Surrogate-model predictions

estimated r2SCAN+rVV10 predicts that Os(0001) on NbB(111) (CrB structure) (remark: this method has passed no lab check, and failed one on pairs that react) has a work of separation of 5.34 J/m².